* a-Hf$_{25.7}$Lu$_{7.2}$Nb$_{1.4}$O$_{65.7}$: ML-r2SCAN+rVV10 (remark: a learned potential made the glass) Young's modulus 141 GPa
* BaY$_2$S$_4$ in #62: ML-r2SCAN hole mass 1.0 m_e
* SrIn$_2$Al$_2$ in #139, (001) face: ML-r2SCAN surface energy 0.8 J/m²
* SrSeS in #24: ML-r2SCANh (remark: without LO-TO splitting) highest zone-center phonon 352 cm⁻¹
* amorphous Ti0.6Si0.4O2 on Si: ML-r2SCAN with hybrid band edges (remark: a learned potential made the glass; this method failed a lab check) electron barrier 0.7 eV
* amorphous indium-antimony-tellurium (12 at.% In, 25 at.% Sb and 63 at.% Te): ML-r2SCAN+rVV10 (remark: a learned potential made the glass) formation energy -0.1 eV/atom
* Na6FeP4Pb3S18 in P1: ML-r2SCAN electronic permittivity 5.2
* Hf$_2$N$_2$S in #164, $\mathrm{Fe_{Hf}}$: ML-r2SCAN with HSE06 band edges (remark: further charges may be stable) transition level above valence band (0/-1) 0.3 eV
* junction between LaGa$_{0.5}$Y$_{0.5}$O$_3$ and NaTa$_{0.5}$Sb$_{0.5}$O$_3$ on SrSnO$_3$(001): an ML model of a dielectric-dependent hybrid with spin–orbit coupling (remark: this method failed a lab check) hole barrier from the first layer into the second 0.3 eV
* crystalline HfNbN2 on amorphous Al2O3 with 2 O/nm² between them: ML-r2SCAN (remark: a learned potential made the glass) unrelaxed work of separation 3.6 J/m²
* Cs2MgI4 in Cccm, (001) surface: ML-r2SCAN+rVV10 ionization energy 6.1 eV
* Y$_4$MnSn$_8$ in #25: ML-r2SCAN plasma frequency 3.2 eV
* Pt$_4$Zn$_3$Sb$_2$Te$_3$ in #1: ML-r2SCAN+rVV10 bulk modulus 111 GPa
* a-Ta$_{0.7}$Ge$_{0.3}$O$_{2.35}$/germanium interface: ML-r2SCAN with hybrid band edges (remark: a learned potential made the glass; this method failed a lab check) electron barrier 1.8 eV
* platinum manganese (110) with a zirconium nitride (100) overlayer: ML-r2SCAN+rVV10 (remark: this method failed a lab check) work of separation 2.5 J/m²
* CaMn$_2$C$_2$ in #70, (113) face: ML-r2SCAN+rVV10 surface energy 1.7 J/m²